Machine-learning estimates for possibly hypothetical materials (not simulated directly)

formula & space group & system & theory & surface energy γ [J/m^2] \\
\hline
Zr$_{4}$V$_{2}$W$_{3}$Ir$_{3}$ & R$\bar{3}$m & (10$\bar{1}$1) surface & ML-DFT (r2SCAN) & 2.9 \\
VTa$_{2}$W$_{2}$Hg$_{4}$C$_{3}$ & P$\bar{6}$m2 & (0001) surface & ML-DFT (PBEsol) & 0.6 \\
InAl2P3 & Imm2 & (010) surface & ML-DFT (r2SCAN) & 0.9 \\
ordered Cd$_{0.8}$Hg$_{0.2}$Te & R3m & (11$\bar{2}$3) surface & ML-r²SCAN+rVV10 & 0.4 \\